{"compound": "Be3Si4Ir8Rh4", "space_group": "P-3m1, no. 164", "method": "ML-r2SCAN", "modulus of rigidity (G) [GPa]": 128}